A fitted model's guesses.

| Formula | Functional | Interface energy [J/m²] |
|---|---|---|
| Ru/ZnO (000-1) contact | ML-r2SCAN | 2.44 |
| SrGe/CdTe (001) contact | ML-r2SCAN | -0.99 |
| Mg2Au/β-Ga2O3 (-201) contact | ML-r2SCAN | -3.24 |
| Rh/ZnO (0001) contact | ML-r2SCAN | 2.00 |
| RhO2/CdTe (110) contact | ML-r2SCAN | -0.41 |
| Rh2P on c-BN(001) | ML-r2SCAN | 4.62 |
| CaGe/Ge (111) contact | ML-r2SCAN | 0.53 |
| Hf2Ni on BP(110) | ML-r2SCAN | 0.36 |
| Hf3Ge2/InGaAs2 (110) contact | ML-r2SCAN | 0.55 |
| Ti2Cu3/β-Ga2O3 (010) contact | ML-r2SCAN | -1.59 |
| PdGa5/Ge (111) contact | ML-r2SCAN | 0.42 |
| TaC on H-terminated diamond(110) | ML-r2SCAN | 1.49 |
| Zr5Si3/F-terminated diamond (111) contact | ML-r2SCAN | -4.02 |
| YZn on 3C-SiC(001) | ML-r2SCAN | 1.42 |
| Zr3In/diamond (100) contact | ML-r2SCAN | 2.58 |
| PdGa5/InP (100) contact | ML-r2SCAN | 0.39 |
| TiSb2 on Si(001), with segregated In | ML-r2SCAN | 1.04 |
| Ta2Ni/In2AsP (001) contact | ML-r2SCAN | 0.30 |
| Nb5Si3/Ge (100) contact | ML-r2SCAN | 1.26 |
| HfSi/Ga2AsP (001) contact | ML-r2SCAN | 0.82 |
| Mo3Ga/ZnTe (110) contact | ML-r2SCAN | 1.69 |
| Ca5Si3/ZnTe (110) contact | ML-r2SCAN | -1.14 |
| RuO2 on AlP(001) | ML-r2SCAN | -4.04 |
| NbGe2 on Ga2AsSb(001) | ML-r2SCAN | 1.12 |